Calculated results with some random noise added

beta-silicon nitride, germanium–germanium defect pair (Ge(Si)–Ge(Si))
functional: approximate HSE06
remark: Ge_Si–Ge_Si(-4) has rearranged away from the named sites; Ge_Si–Ge_Si(-4) may not be converged; some electrons of Ge_Si–Ge_Si(-4) may be the host's own
ε(2-/4-) − E_v: 5.88 eV

diamond cubic Si (Fd-3m), Pt on Si's site next to interstitial Na
functional: approximate HSE06
ε(1+/0) − E_v: 1.15 eV

monoclinic hafnium oxide, strontium–hydrogen defect pair (Sr(Hf)–H(i))
functional: approximate HSE06
ε(1-/3-) − E_v: 4.82 eV

4H-silicon carbide, fluorine-for-carbon substitution neighboring a vanadium-for-silicon substitution
functional: approximate HSE06
ε(2+/0) − E_v: 1.55 eV

wurtzite gallium nitride (P63mc), tin–fluorine defect pair (Sn(Ga)–F(i))
functional: approximate HSE06
ε(1+/0) − E_v: 0.2 eV

zinc-blende InP (F-43m), P on In's site next to Zn on In's site
functional: approximate HSE06
ε(0/1-) − E_v: 1.44 eV

cubic gallium phosphide, sulfur–vacancy defect pair (S(P)–V(P))
functional: approximate HSE06
remark: the host may rearrange around S_P–v_P(0); S_P–v_P(-1) can rearrange into a lower defect; the host may rearrange around S_P–v_P(-1); S_P–v_P can rearrange into a lower defect
ε(0/1-) − E_v: 1.52 eV

sapphire (alumina), tin-for-aluminum substitution
functional: approximate HSE06
ε(1+/1-) − E_v: 5.93 eV